Estimated by a model fitted to DFT

1. cubic TiW(100) [bcc (100)]/orthorhombic YGe3(010) junction: ML-estimated r2SCAN+rVV10 ideal work of separation 3.7 J/m²
2. Im-3m Na(110) on Fm-3m VN(100): ML-estimated r2SCAN+rVV10 ideal work of separation 0.72 J/m²
3. K(110)/HfGeO4(001) interface: ML-estimated r2SCAN+rVV10 (remark: this method failed a lab check: a work of adhesion's change between two substrates) ideal work of separation 0.73 J/m²
4. tetragonal HfH2(101)/orthorhombic CaTi2O4(001) junction: ML-estimated r2SCAN+rVV10 ideal work of separation 1.89 J/m²
5. I-42m NiSi3P4(102) on P2/c Lu2WO6(001): ML-estimated r2SCAN+rVV10 ideal work of separation 1.78 J/m²
6. brownmillerite Ba2In2O5(100)/orthorhombic Ba2PdF6(100) junction: ML-estimated r2SCAN+rVV10 ideal work of separation 1.8 J/m²
7. rhombohedral RbErO2(0001)/cubic CaO(100) junction: ML-estimated r2SCAN+rVV10 ideal work of separation 0.17 J/m²
8. cubic Laves phase HfMo2(111)/4H-CdBr2(0001) junction: ML-estimated r2SCAN+rVV10 (remark: this method failed a lab check: work of separation) ideal work of separation 0.77 J/m²
9. antifluorite Rh2P(111)/hexagonal Hf(0001) junction: ML-estimated r2SCAN+rVV10 ideal work of separation 4.07 J/m²
10. hexagonal Ta2GaC(0001)/cubic Xe(111) junction: ML-estimated r2SCAN+rVV10 (remark: this method failed a lab check: work of separation) ideal work of separation 0.25 J/m²
11. tetragonal Fe2B(211)/CsCl-type TmTl(110) junction: ML-estimated r2SCAN+rVV10 ideal work of separation 2.97 J/m²
12. hexagonal AuSn(10-10)/tetragonal CuAu(001) junction: ML-estimated r2SCAN+rVV10 ideal work of separation 2.25 J/m²
13. F-43m TaRuSb(110) on P21/c SrBiO3(10-1): ML-estimated r2SCAN+rVV10 ideal work of separation 3.73 J/m²
14. hexagonal Pd2Si(0001)/tetragonal WSi2(101) junction: ML-estimated r2SCAN+rVV10 ideal work of separation 3.14 J/m²
15. pyrite CoS2(100)/orthorhombic PdSi(011) junction: ML-estimated r2SCAN+rVV10 ideal work of separation 1.23 J/m²
16. orthorhombic CaTi2O4(001)/fcc Pd(100) junction: ML-estimated r2SCAN+rVV10 ideal work of separation 2.25 J/m²
17. cubic FeCo(110)/orthorhombic InGaN2(100) [wurtzite (11-20)] junction: ML-estimated r2SCAN+rVV10 (remark: this method failed a lab check: work of separation) ideal work of separation 2.74 J/m²
18. rhombohedral Sb2Te2Se(0001)/TiO2(101) [I4_1/amd] junction: ML-estimated r2SCAN+rVV10 ideal work of separation 0.26 J/m²
19. Na(110)/Ti2N(101) interface: ML-estimated r2SCAN+rVV10 (remark: this method has passed no lab check, and failed one on pairs that react) ideal work of separation 1.05 J/m²
20. cubic LaRu2(111)/hcp Os(10-11) junction: ML-estimated r2SCAN+rVV10 ideal work of separation 3.95 J/m²
21. Fm-3m MgO(100) on P63/mmc LiO(10-10): ML-estimated r2SCAN+rVV10 ideal work of separation 1.01 J/m²
22. bcc Na(110)/hexagonal Zr5Al3C(10-11) junction: ML-estimated r2SCAN+rVV10 ideal work of separation 1.15 J/m²
23. cubic TaC(100)/hexagonal PtSn(10-10) junction: ML-estimated r2SCAN+rVV10 ideal work of separation 1.27 J/m²
24. tetragonal Ta4N5(100)/cubic TmAu(100) junction: ML-estimated r2SCAN+rVV10 ideal work of separation 3.29 J/m²